A fitted model's guesses:

We ran ML-r2SCAN+U on ZnCoSi2O6 in #2 and found that its speed of longitudinal sound waves is 6.58 km/s.
When Th2Pd in #140 is calculated with ML-r2SCAN meta-GGA, the speed of longitudinal sound waves is 3.13 km/s.
We ran ML-r2SCAN meta-GGA on Sc4Al3Ge in #8 and found that its speed of longitudinal sound waves is 6.59 km/s.
We ran ML-r2SCAN meta-GGA on Th6SnBi2 in #189 and found that its speed of longitudinal sound waves is 3.24 km/s.
When Mn3GeTe6 in #146 is calculated with ML-r2SCAN meta-GGA, the speed of longitudinal sound waves is 3.41 km/s.
When Sc2Ni2GeSi3 in Cm is calculated with ML-r2SCAN meta-GGA, the speed of longitudinal sound waves is 6.69 km/s.
We ran ML-r2SCAN meta-GGA on PdTiF6 in #163 and found that its speed of longitudinal sound waves is 4.05 km/s.
When V3Rh3B4 in #38 is calculated with ML-r2SCAN meta-GGA, the speed of longitudinal sound waves is 7.62 km/s.
We ran ML-r2SCAN+rVV10 on AgAuS4 in #11 and found that its speed of longitudinal sound waves is 3.36 km/s.
When C18H12NiN2S2 in #14 is calculated with ML-r2SCAN+rVV10, the speed of longitudinal sound waves is 3.77 km/s.
When Ba2ZrZn4Ga3 in #115 is calculated with ML-r2SCAN meta-GGA, the speed of longitudinal sound waves is 3.88 km/s.
When LaCu2GaGe in #129 is calculated with ML-r2SCAN meta-GGA, the speed of longitudinal sound waves is 4.80 km/s.
We ran ML-r2SCAN+rVV10 on Ag3VTe4 in P-43m and found that its speed of longitudinal sound waves is 2.44 km/s.
When Na2N2F in #166 is calculated with ML-r2SCAN meta-GGA, the speed of longitudinal sound waves is 5.14 km/s.
We ran ML-r2SCAN meta-GGA on Ba16EuY7Ag8O32 in #8 and found that its speed of longitudinal sound waves is 4.59 km/s.
We ran ML-r2SCAN meta-GGA on CaLa2N in #164 and found that its speed of longitudinal sound waves is 3.51 km/s.
When BaCuNi3P2O10 in #2 is calculated with ML-r2SCAN+U, the speed of longitudinal sound waves is 5.71 km/s.
When MnPd4Zn3 in #47 is calculated with ML-r2SCAN meta-GGA, the speed of longitudinal sound waves is 4.84 km/s.
When Ta3Ti21Nb15B28W7 in Amm2 is calculated with ML-r2SCAN meta-GGA, the speed of longitudinal sound waves is 7.39 km/s.
We ran ML-r2SCAN meta-GGA on La2Cr2C3 in #12 and found that its speed of longitudinal sound waves is 5.46 km/s.
When CeY2C3 in #225 is calculated with ML-r2SCAN meta-GGA, the speed of longitudinal sound waves is 5.96 km/s.
When La6C2NO3 in #12 is calculated with ML-r2SCAN meta-GGA, the speed of longitudinal sound waves is 5.43 km/s.
When BaSr3Pd4 in #229 is calculated with ML-r2SCAN meta-GGA, the speed of longitudinal sound waves is 3.31 km/s.
We ran ML-r2SCAN meta-GGA on CaMnAg2 in #139 and found that its speed of longitudinal sound waves is 3.78 km/s.
When V8RhAu3 in Immm is calculated with ML-r2SCAN meta-GGA, the speed of longitudinal sound waves is 4.90 km/s.
When rhabdophane-type LaPO4 is calculated with ML-r2SCAN meta-GGA, the speed of longitudinal sound waves is 6.30 km/s.
We ran ML-r2SCAN+rVV10 on BTe2AsSe in #166 and found that its speed of longitudinal sound waves is 3.33 km/s.
We ran ML-r2SCAN meta-GGA on Ca2Y2Ti5Al11Pd3 in R-3m and found that its speed of longitudinal sound waves is 6.55 km/s.
When TbTi2Ga4 in #139 is calculated with ML-r2SCAN meta-GGA, the speed of longitudinal sound waves is 5.08 km/s.
We ran ML-r2SCAN meta-GGA on Ni2RhPdSi2 in P4mm and found that its speed of longitudinal sound waves is 6.12 km/s.
We ran ML-r2SCAN meta-GGA on HgRuO3 in #11 and found that its speed of longitudinal sound waves is 4.01 km/s.
We ran ML-r2SCAN meta-GGA on NbTa4W5 in #123 and found that its speed of longitudinal sound waves is 4.57 km/s.